Rough figures, taken from calculations and perturbed at random

Formula	Space group	Case	Theory	Remark	Complex binding energy for neutral defects (positive if bound) [eV]
rhombohedral LaAlO3	R-3c	Mg on Al's site next to a vacancy of La	approximate hybrid DFT (HSE06)	the host may rearrange around Mg_Al–v_La(0)	1.28